## amorphous Mo66W34 oxide
ML-r2SCAN results
remark: a learned potential made the glass
ε(0): 12.1